At the ML-DFT (r2SCAN) level, amorphous Fe0.77H0.1Mo0.09In0.04 (remark: a learned potential made the glass; the modulus is about 15% above a fully relaxed glass's) shows a modulus of elasticity in tension of 132 GPa.